Estimated by a model fitted to DFT

Within ML-predicted HSE06, a complex of a W substitutional on Si and interstitial N (W(Si)–N(i)) in sinoite (Si2N2O) (remark: shallow levels aren't counted) is found to have an E(-/0) - E_VBM of 3.2 eV.
Interstitial F diffusion in 3C-SiC (singly positive) was studied in surrogate r2SCAN, where its migration barrier equals 2.35 eV.
A complex of a Cl substitutional on O and a La substitutional on Ce (Cl(O)–La(Ce)) in ceria (CeO2) (space group Fm-3m) was studied in ML-predicted HSE06, where its binding energy E_b for E_F at midgap (energy cost of separating the pair) equals 0.53 eV.
A complex of a Hf substitutional on Al and interstitial Be (Hf(Al)–Be(i)) in wurtzite AlN was studied in ML-predicted HSE06, where its binding energy E_b for neutral defects (energy cost of separating the pair) equals 1.04 eV.
Be on Zr's site next to interstitial Mn in monoclinic ZrO2 (space group P21/c) was studied in ML-HSE06, where its binding energy E_b for E_F at midgap (energy cost of separating the pair) equals 2.42 eV.
Within ML-HSE06, a complex of a Te substitutional on O and interstitial Co (Te(O)–Co(i)) in monoclinic Ga2O3 is found to have a binding energy E_b for Fermi level at the host's own trapped hole's level (energy cost of separating the pair) of -1.83 eV.
A complex of a C substitutional on O and an Y substitutional on Ge (C(O)–Y(Ge)) in quartz-type GeO2 was studied in ML-HSE06, where its binding energy E_b for E_F at the CBM (energy cost of separating the pair) equals -1.36 eV.
Within estimated HSE06, a complex of an Y substitutional on Hf and interstitial O (Y(Hf)–O(i)) in orthorhombic hafnium oxide (HfO2) (space group Pca21) (remark: shallow levels aren't counted) is found to have an E(+/2+) - E_VBM of 0.52 eV.
A complex of a Te substitutional on Sb and interstitial K (Te(Sb)–K(i)) in zinc-blende GaSb (space group F-43m) was studied in ML-HSE06, where its binding energy E_b for neutral defects (energy cost of separating the pair) equals 0.04 eV.
A complex of a Ga substitutional on O and a Sn substitutional on Si (Ga(O)–Sn(Si)) in zircon (ZrSiO4) was studied in ML-HSE06 (remark: shallow levels aren't counted), where its E(3+/5+) - E_VBM equals 1.39 eV.
A complex of a Ba substitutional on Mg and a Ca substitutional on Mg (Ba(Mg)–Ca(Mg)) in cubic magnesium oxide (MgO) (space group Fm-3m) was studied in surrogate HSE06, where its binding energy E_b for (Ba(Mg)-Ca(Mg))^+ from Ba(Mg)^+ + Ca(Mg)^0 (energy cost of separating the pair) equals 0.07 eV.
Interstitial Ga diffusion in fluorite-type CaF2 (triply positive) was studied in surrogate r2SCAN, where its migration barrier equals 1.96 eV.
A complex of interstitial H and interstitial Si (H(i)–Si(i)) in beta-Si3N4 was studied in ML-HSE06 (remark: shallow levels aren't counted), where its E(+/3+) - E_VBM equals 1.04 eV.
Within estimated HSE06, Ga on B's site next to interstitial Li in h-BN (space group P63/mmc) is found to have a binding energy E_b for (Ga(B)-Li(i))^- from Ga(B)^0 + Li(i)^- (energy cost of separating the pair) of 3.23 eV.
Within estimated HSE06, a complex of interstitial Be and interstitial Cu (Be(i)–Cu(i)) in wurtzite GaN (remark: shallow levels aren't counted) is found to have an E(+/3+) - E_VBM of 1.9 eV.
Within estimated HSE06, As migration by the vacancy mechanism in Al2O3 (space group C2/m) (θ-phase, on O's site, paired with a vacancy of O, charge -1) is found to have a migration barrier of 4.24 eV.